Estimates for ideal, clean interfaces

- R-3m RbTbSe$_{2}$(0001) covered by F-43m GaSb(111)B: surrogate r²SCAN+rVV10 work of separation 0.49 J/m²
- Fm-3m Ca(100) on Pm-3m PaIr3(110): surrogate r²SCAN+rVV10 work of separation 3.5 J/m²
- La(111) bonded to rutile-type GeO$_{2}$(110): surrogate r²SCAN+rVV10 (remark: this method failed a lab check: a work of adhesion's change between two substrates) work of separation 2.76 J/m²
- Cmcm HfSi2(010) on Pm-3n Nb3Ge(100): surrogate r²SCAN+rVV10 work of separation 4.27 J/m²
- Pnma GeSe(100) covered by Pnma PtSi(100): surrogate r²SCAN+rVV10 (remark: this method failed a lab check: work of separation) work of separation 1.1 J/m²
- R-3c Al2O3(0001) on P-3m1 BaMg2Sb2(0001): surrogate r²SCAN+rVV10 work of separation 2.1 J/m²
- P6$_{3}$mc AlN(10-10) covered by P-3m1 La$_{2}$O$_{2}$S(01-11): surrogate r²SCAN+rVV10 work of separation 1.47 J/m²
- I-42d CuGaSe$_{2}$(101) covered by P6$_{3}$/mmc Ru(10-10): surrogate r²SCAN+rVV10 (remark: this method failed a lab check: work of separation) work of separation 2.52 J/m²
- P63/mmc AuSn(10-10) on Fm-3m Pt(110): surrogate r²SCAN+rVV10 work of separation 3.25 J/m²
- Li(110) bonded to NaTaO$_{3}$(010): surrogate r²SCAN+rVV10 (remark: this method failed a lab check: a work of adhesion's change between two substrates) work of separation 1 J/m²
- Pm-3m TmMg(100) covered by Fm-3m TiN(100): surrogate r²SCAN+rVV10 work of separation 2.06 J/m²
- R-3m GaGeTe(0001) on I4/mmm Pr2O2Te(101): surrogate r²SCAN+rVV10 work of separation 0.32 J/m²
- R-3m CaCN$_{2}$(01-12) covered by Pm-3m TiIr$_{3}$(100): surrogate r²SCAN+rVV10 (remark: this method failed a lab check: work of separation) work of separation 1.37 J/m²
- Pm-3m RbAu(110) on P4mm BaTiO3(100): surrogate r²SCAN+rVV10 work of separation 0.87 J/m²
- P6/mmm ScB$_{2}$(10-11) covered by P-6m2 WC(10-10): surrogate r²SCAN+rVV10 work of separation 4 J/m²
- Pnma TiB(210) covered by Fm-3m Cu(111): surrogate r²SCAN+rVV10 work of separation 3.4 J/m²